Output of a DFT surrogate for known or invented materials.

We ran ML-DFT-r2SCAN on LiY2SbO6 (P21/c) and found that its electron band mass is 0.76 m_0. We ran ML-DFT-r2SCAN on Ru and V on each other's sites in hexagonal V2RuC (P63/mmc, hexagonal) (charge: 0) and found that its energy required to interchange two atoms on nearby lattice sites is 1.32 eV.